ML-r2SCAN with HSE06's shift gives amorphous aluminum silicon hafnium zirconium oxide (Al0.52Si0.32Hf0.11Zr0.05O1.74) (remark: a learned potential made the glass; this method failed a lab check) an estimated band gap energy by the Tauc method of 5.9 eV.

ML-r²SCAN gives Cu14NiSi (Amm2) an unscreened plasma frequency of 5.6 eV.

ML-r2SCAN+rVV10 gives DyH2I (R-3m) (remark: 4f levels left out) an estimated energy gap of 1.8 eV.

ML-r²SCAN gives the LaGa2/H-terminated diamond(110) interface an interface energy per unit area of 0.2 J/m^2.

ML-r2SCAN+rVV10 gives SnCs5P3 (Pnma) (temp. 300 K) an isotope-pure lattice thermal conductivity (LTC) of 0.3 W/(m·K).

ML-r²SCAN predicts that a (0 0 1)-oriented surface of GaZrAgO4 (Imma) (from the bulk band edges) has an IP of 5.6 eV.

ML-r²SCAN gives a-SiTaTiON (16.2 at.% Si, 13.9 at.% Ta, 3 at.% Ti, 54.2 at.% O and 12.7 at.% N) (remark: a learned potential made the glass) a formation energy per atom of -2.5 eV atom⁻¹.

ML-r²SCAN predicts that the (110) surface of SnLu2O5 (Cmcm) has an IP of 6.1 eV.

ML-r²SCAN predicts that a (10-12)-oriented surface of Rh2Y (P63/mmc) has an electron work function of 3.5 eV.

ML-DD-RSH-CAM gives a Ta antisite on the Y site (Ta_{Y}) in TaYO4 (P2/c) (remark: further charges may be stable) a (+1/0) thermodynamic transition level above the valence band edge of 5.5 eV.

ML-r²SCAN predicts that a (3 1 0)-oriented surface of ZnCd2O3 (Cmc21) (from the bulk band edges) has an IP of 5.8 eV.

ML-r²SCAN predicts that AgFe/a-HfO2, with 7 O/nm² at the interface (remark: a learned potential made the glass; this method failed a lab check) has an effective work function of 5.2 eV.

ML-r²SCAN gives Be/Nb site exchange in C15 Be2Nb (charge: 0) a site-exchange energy for two neighboring atoms of 2.6 eV.

ML-r²SCAN gives a (10-12)-oriented surface of BiSc2S (P63/mmc) an E_surf of 0.8 J/m^2.

ML-HSE06+SOC predicts that In0.875Ga0.125P/Ge on GaAs(001) (remark: this method failed a lab check) has an Ec(Ge) - Ec(In0.875Ga0.125P) of 0.1 eV.

ML-r²SCAN gives Hf6Ga5N10 (P3m1) a formation energy per atom of -1.3 eV atom⁻¹.

ML-r2SCAN with HSE06 band edges gives ErZn12 on InAlP2(110) (remark: this method failed a lab check; 4f levels left out) an Ec − EF at the interface of 1.0 eV.

ML-r²SCAN gives Li9Bi4Sb2Te12 (P-1) a formation energy per atom of -0.7 eV atom⁻¹.

ML-r2SCAN+rVV10 predicts that amorphous silicon zinc aluminum oxide (Si0.5Zn0.3Al0.2O1.6) (remark: a learned potential made the glass) has an elastic modulus (E) of 77 GPa.

ML-r²SCAN predicts that Y3Li3Te2O12 (Ia-3d) (temperature: 300) has an isotopically pure average lattice thermal conductivity at 300 K (r2SCAN, BTE) of 7 W/(m·K).

ML-r2SCAN on a learned potential's paths gives Vac_{P} migration in Co12Pr2P7 (P-6) (path: the easiest) a migration barrier Em of 1.9 eV.

an ML model of a dielectric-dependent hybrid+SOC gives the Ba0.5Pb0.5HfO3–AgTaO3 heterointerface, (001) orientation, at the in-plane lattice constant of NdGaO3 (remark: this method failed a lab check) an Ec(AgTaO3) - Ec(Ba0.5Pb0.5HfO3) of -0.7 eV.

ML-r²SCAN predicts that a (0 1 0)-oriented surface of ScY3As4 (P2/c) has an electron work function of 4.0 eV.

ML-HSE06+SOC predicts that the InAs–HgCdS (Hg content 62.5%) heterointerface, (001) orientation, at the in-plane lattice constant of InAs (remark: this method failed a lab check) has an Ev(InAs) - Ev(Hg0.625Cd0.375S) of 0.6 eV.